Q: What does ML-DFT (r2SCAN) give for orthorhombic VZn8MoAu2 [Cmce]?
A: The ω_p is 2.97 eV.

Task: estimate the ML-DFT (r2SCAN) result for the interface between ScPt and gallium nitride (000-1).
Answer: interfacial energy γ 0.80 J m-2

Q: What does ML-r2SCAN with HSE06 band edges give for a Rh_Ti center in tetragonal PbTiO3 [I4/m] (remark: further charges may be stable)?
A: The (1+/0) level relative to the valence band maximum is 1.07 eV.

Q: What does ML-DFT (r2SCAN) give for monoclinic Y2Mg2Fe [C2/c]?
A: The ω_p is 1.95 eV.

Q: What does ML-r2SCANh give for tetragonal SrCaV4O12 [I-42d]?
A: The estimated band gap E_g is 4.35 eV.

Task: estimate the ML-r2SCAN+U result for the (010) surface plane of monoclinic FeAsO4 [C2/m] (from the bulk band edges).
Answer: ionization potential (IP) 7.85 eV

Task: estimate the ML-hybrid DFT (HSE06) result for ZrP2O6F2 [P-3m1].
Answer: electronic dielectric constant 2.58

Q: What does ML-r2SCAN+rVV10 give for Ra2HOI [P3m1]?
A: The rigidity modulus is 14.8 GPa.

Task: estimate the ML-hybrid DFT (HSE06) result for a Si_Ga center in tetragonal Ga2SbAs [P-4m2] (remark: further charges may be stable).
Answer: (1+/0) level relative to the valence band maximum 0.63 eV

Task: estimate the ML model of a dielectric-dependent hybrid + spin-orbit coupling result for the β-(AlxGa1−x)2O3 (x = 0.625)–β-Al1.25In0.25Ga0.5O3 heterointerface (substrate: β-Al0.5In0.5GaO3(−201)) (remark: this method failed a lab check).
Answer: valence band offset E_v(first layer) − E_v(second layer) -0.07 eV

Q: What does ML-r2SCAN+rVV10 with HSE06 band edges give for magnesium (0001)/lithium aluminate (100) (γ-LiAlO2 structure)?
A: The electron Schottky barrier is 1.72 eV.

Q: What does ML-r2SCAN+U give for monoclinic Sr4Pt4O11 [Pm]?
A: The ΔH_f is -1.76 eV atom⁻¹.

Q: What does ML-r2SCAN+rVV10 give for tetragonal Sr10Bi4O3 [I4/mmm]?
A: The ΔH_f is -1.71 eV atom⁻¹.

Task: estimate the ML-r2SCAN+rVV10 with HSE06 band edges result for the scandium(III) telluride (001)/SiGe (110) interface.
Answer: valence band offset E_v(film) − E_v(substrate) 0.02 eV

Q: What does ML-DFT (r2SCAN) give for amorphous SiO2/HfO2 with an oxide layer of 75% Ge and 25% Ba (remark: a learned potential made the glass; this method failed a lab check; the HfO2 is largely crystalline)?
A: The change in threshold voltage is -0.517 V.

Q: What does ML-r2SCAN+U give for rhombohedral CaMg2Cu3O9 [R3m]?
A: The ΔH_f is -1.43 eV atom⁻¹.

Q: What does ML-r2SCAN+rVV10 give for monoclinic Ho(C2O4)F·4H2O [C2/c] (remark: 4f levels left out)?
A: The estimated band gap E_g is 4.44 eV.

Task: estimate the ML-hybrid DFT (HSE06) result for tetragonal AgGe2Te4 [P-42m].
Answer: estimated band gap E_g 0.00 eV

Q: What does ML-hybrid DFT (HSE06) give for the (010) surface plane of monoclinic Ta2O5 [C2/c] (from the bulk band edges)?
A: The ionization potential (IP) is 8.69 eV.

Task: estimate the ML-r2SCAN+rVV10 result for amorphous lanthanum tungsten aluminum oxynitride (W/(La+W+Al) = 0.36, Al/(La+W+Al) = 0.1, N/(N+O) = 0.21) (remark: a learned potential made the glass).
Answer: ρ 6.46 g/cm^3

Task: estimate the ML-hybrid DFT (HSE06) result for orthorhombic MgScAlSe4 [Pnma].
Answer: estimated band gap E_g 2.42 eV

Task: estimate the ML-r2SCAN+rVV10 with HSE06 band edges result for the titanium (0001)/silicon diselenide (100) interface (remark: this method failed a lab check).
Answer: electron Schottky barrier 1.29 eV

Q: What does ML-DFT (r2SCAN) give for amorphous silicon zirconium magnesium boron oxynitride (Zr/(Si+Zr+Mg+B) = 0.24, Mg/(Si+Zr+Mg+B) = 0.19, B/(Si+Zr+Mg+B) = 0.08, N/(N+O) = 0.18) (remark: a learned potential made the glass)?
A: The static relative permittivity is 9.6.

Task: estimate the ML-HSE06 + spin-orbit coupling result for the AlxGa1−xN (x = 0.1875)–InxAl1−xN (x = 0.25) heterointerface (substrate: In0.1Ga0.9N(0001)) (remark: this method failed a lab check).
Answer: valence band offset E_v(first layer) − E_v(second layer) 0.12 eV